Neural-network predictions for real and hypothetical materials:

[ML-r2SCAN meta-GGA] Mo2ScCo9 [#123]: formation energy with spin-orbit coupling = 0.05 eV/atom